# Surrogate-model predictions for possibly hypothetical materials (not simulated directly)

ScGaO3 in P-1, (1-10) surface by an ML model of the study of adsorption in HSE06+D4 (starting from r²SCAN's structures) → adsorption energy of CO by HSE06+D4 -0.48 eV
cubic iron iridium silicide Fe₂IrSi in F4̄3m, (110) slab by ML-RPBE → adsorption energy of CH3 by RPBE 0.67 eV
hexagonal Rb₂Ba₂Si₈As₉Au₃ in P6̄, (101̄0) slab by ML-BEEF-vdW, on RPBE's structures → adsorption energy of S by BEEF-vdW -1.23 eV
tetragonal strontium mercury oxide Sr₅Hg₃O in P4/nmm, (001) slab by ML-RPBE → adsorption energy of N by RPBE 0.54 eV
monoclinic Zr₂SiO₆ in P2/c, (101) slab by ML-RPBE → adsorption energy of H by RPBE 1.10 eV
HfAs in P63/mmc, (10-13) surface by an ML model of the study of adsorption in HSE06+D4 (starting from r²SCAN's structures) → adsorption energy of H2O by HSE06+D4 -1.39 eV
monoclinic MgZr₄P₆O₂₄ in Pc, (011) slab by an ML model of the study of adsorption in HSE06+D4 (starting from r²SCAN's structures) → adsorption energy of N by HSE06+D4 2.15 eV
monoclinic Cd₄In₂Sb₃Pd₂₄ in C2/m, (511̄) slab by an ML model of the study of adsorption in HSE06 (starting from r²SCAN's structures) → adsorption energy of H by HSE06 -0.65 eV
Zr5AgPb3 in P63/mcm, (10-10) surface by an ML model of the study of adsorption in HSE06 (starting from r²SCAN's structures) → adsorption energy of H by HSE06 -1.17 eV
monoclinic Cr₂Ti₄Ge₃C₃ in C2/c, (100) slab by ML-r2SCAN → adsorption energy of H by r2SCAN -0.57 eV
tetragonal chromium beryllium oxide CrBeO₄ in I4̄, (100) slab by an ML model of the study of adsorption in HSE06 (starting from r²SCAN's structures) → adsorption energy of O by HSE06 3.65 eV
LaCo5 in P6/mmm, (10-10) surface by ML-r2SCAN → adsorption energy of H2O by r2SCAN -0.75 eV
monoclinic vanadyl arsenate in C2, (201) slab by ML-r2SCAN → adsorption energy of H2O by r2SCAN -1.04 eV
trigonal indium zirconium sulfide InZrS₃ in P3̄1m, (112̄0) slab by ML-r2SCAN → adsorption energy of NH3 by r2SCAN -1.17 eV
HfTa5C4 in C2/m, (101) surface by an ML model of the study of adsorption in HSE06+D4 (starting from r²SCAN's structures) → adsorption energy of N by HSE06+D4 -3.63 eV
tetragonal TiRe₆Sb₃Mo₂ in P4/mmm, (113) slab by an ML model of the study of adsorption in HSE06+D4 (starting from r²SCAN's structures) → adsorption energy of CO by HSE06+D4 -2.49 eV
orthorhombic lanthanum rhodium nitride La₂RhN₃ in Immm, (001) slab by ML-BEEF-vdW, on RPBE's structures → adsorption energy of O by BEEF-vdW 0.35 eV
tetragonal Mn-Co-Ni-Zn compound MnCoNiZn in P4/nmm, (100) slab by ML-r2SCAN → adsorption energy of H by r2SCAN -0.83 eV
tetragonal La-Pd-Ga compound La₂PdGa₁₂ in P4/nbm, (101) slab by an ML model of the study of adsorption in HSE06+D4 (starting from r²SCAN's structures) → adsorption energy of S by HSE06+D4 -1.72 eV
monoclinic Ti-Mn-Nb compound TiMnNb in C2/m, (201̄) slab by an ML model of the study of adsorption in HSE06+D4 (starting from r²SCAN's structures) → adsorption energy of H by HSE06+D4 -1.18 eV
ZnGa2SnN4 in I-4, (110) surface by an ML model of the study of adsorption in HSE06+D4 (starting from r²SCAN+rVV10's structures) → adsorption energy of CO by HSE06+D4 -1.29 eV
tetragonal SnZr₂GeSbTe in P4mm, (001) slab by ML-RPBE → adsorption energy of O by RPBE 0.32 eV
orthorhombic VTa₆Ge₂O₃ in Pbcn, (111) slab by ML-r2SCAN → adsorption energy of NH2 by r2SCAN -1.64 eV
YMgB14 in Imma, (110) surface by ML-RPBE → adsorption energy of N by RPBE -1.16 eV
ScAl2Te4 in R-3m, (10-17) surface by an ML model of the study of adsorption in HSE06+D4 (starting from r²SCAN+rVV10's structures) → adsorption energy of CO by HSE06+D4 -0.74 eV
hexagonal Pm-Zn compound Pm₃Zn₅ in P6̄2m, (112̄1) slab by ML-RPBE → adsorption energy of H by RPBE -0.60 eV
monoclinic niobium diarsenide in C2/m, (401̄) slab by an ML model of the study of adsorption in HSE06+D4 (starting from r²SCAN's structures) → adsorption energy of N by HSE06+D4 0.50 eV
orthorhombic molybdenum nickel silicide Mo₃NiSi₃ in Cmcm, (310) slab by ML-r2SCAN → adsorption energy of N by r2SCAN -1.24 eV
orthorhombic Hf-Cu-In compound HfCuIn in Pnma, (210) slab by ML-RPBE → adsorption energy of O by RPBE -2.04 eV
Ta2Ru3Si in P63/mmc, (10-10) surface by ML-BEEF-vdW, on RPBE's structures → adsorption energy of CO by BEEF-vdW -2.09 eV
orthorhombic barium telluride Ba₃Te in Pbam, (120) slab by ML-RPBE → adsorption energy of H by RPBE -0.63 eV
orthorhombic La₇Sb₃PbO₄ in Cmmm, (010) slab by ML-RPBE → adsorption energy of C by RPBE 3.61 eV